Surrogate-model predictions

ML-estimated r2SCAN+rVV10 gives R-3m KTbS2(10-14) on R-3m B6As(10-11) a work of separation (WoS) of 0.98 J m-2.

ML-estimated r2SCAN+rVV10 gives B2 YAg(110) deposited on monoclinic cobalt monogermanide (001) a work of separation (WoS) of 3.25 J m-2.

ML-estimated r2SCAN+rVV10 predicts that orthorhombic Ba2PdF6(100) deposited on cubic germanium telluride (100) has a work of separation (WoS) of 0.58 J m-2.

ML-estimated r2SCAN+rVV10 predicts that CaCu5-type YCo5(0001) deposited on cubic potassium chloride (110) (remark: this method failed a lab check: work of separation) has a work of separation (WoS) of 0.64 J m-2.

ML-estimated r2SCAN+rVV10 gives NiAl(110) on MoO2(010) (tugarinovite structure) (remark: this method has passed no lab check, and failed one on pairs that react) an interfacial cleavage energy of 1.2 J m-2.

ML-estimated r2SCAN+rVV10 predicts that Fd-3m HfW2(111) on Im-3m Ta(110) has a work of separation (WoS) of 6.12 J m-2.

ML-estimated r2SCAN+rVV10 gives P63/mmc K3As(0001) on P41212 TeO2(101) a work of separation (WoS) of 0.78 J m-2.

ML-estimated r2SCAN+rVV10 predicts that the thorium dioxide (110)/gold(111) interface (remark: this method failed a lab check: a work of adhesion's change between two substrates) has an interfacial cleavage energy of 0.92 J m-2.

ML-estimated r2SCAN+rVV10 predicts that cubic barium telluride (100) deposited on hafnium oxide (001) (Pbca) has a work of separation (WoS) of 0.78 J m-2.

ML-estimated r2SCAN+rVV10 gives tetragonal InGaAs2(001) [zincblende (100)] deposited on rhombohedral NaInSe2(10-14) a work of separation (WoS) of 0.7 J m-2.

ML-estimated r2SCAN+rVV10 predicts that cubic iron monosilicide (110) deposited on cubic KHgF3(110) has a work of separation (WoS) of 2.51 J m-2.

ML-estimated r2SCAN+rVV10 gives orthorhombic hafnium pentatelluride (010) deposited on rhombohedral RbDyS2(11-20) (remark: this method failed a lab check: work of separation) a work of separation (WoS) of 0.35 J m-2.

ML-estimated r2SCAN+rVV10 predicts that cubic tantalum nitride (100) deposited on hexagonal manganese antimonide (10-11) has a work of separation (WoS) of 1.89 J m-2.

ML-estimated r2SCAN+rVV10 predicts that β-W(110) deposited on cubic Ca3SnO(110) (remark: this method failed a lab check: work of separation) has a work of separation (WoS) of 2.43 J m-2.

ML-estimated r2SCAN+rVV10 gives Pmc21 AlInN2(010) [wurtzite (10-10)] on Pnma Sr2Si(001) a work of separation (WoS) of 1.63 J m-2.

ML-estimated r2SCAN+rVV10 gives cubic PdCu3(100) deposited on orthorhombic cesium lead bromide (010) (remark: this method failed a lab check: work of separation) a work of separation (WoS) of 0.92 J m-2.

ML-estimated r2SCAN+rVV10 predicts that mullite-type Bi2Al4O9(100) deposited on perovskite praseodymium scandate (001) has a work of separation (WoS) of 0.91 J m-2.

ML-estimated r2SCAN+rVV10 gives tetragonal SrGa4(101) deposited on cubic ZrRu(100) a work of separation (WoS) of 3.67 J m-2.

ML-estimated r2SCAN+rVV10 gives Fm-3m Ar(111) on P63/mmc WS2(0001) a work of separation (WoS) of 0.12 J m-2.

ML-estimated r2SCAN+rVV10 gives cubic Pd13Te3(100) deposited on trigonal tellurium(10-10) (remark: this method failed a lab check: work of separation) a work of separation (WoS) of 1.73 J m-2.

ML-estimated r2SCAN+rVV10 gives defect chalcopyrite zinc aluminum selenide (100) deposited on orthorhombic iron diphosphide (101) a work of separation (WoS) of 0.7 J m-2.

ML-estimated r2SCAN+rVV10 predicts that Fm-3m Pd(111) on P63/mcm Y5Si3(0001) has a work of separation (WoS) of 3.81 J m-2.

ML-estimated r2SCAN+rVV10 gives Fm-3m ZrB12(100) on P63/mmc Ru(0001) a work of separation (WoS) of 4.71 J m-2.

ML-estimated r2SCAN+rVV10 predicts that tetragonal CoGa3(111) deposited on orthorhombic tin sesquisulfide (001) (remark: this method failed a lab check: work of separation) has a work of separation (WoS) of 0.63 J m-2.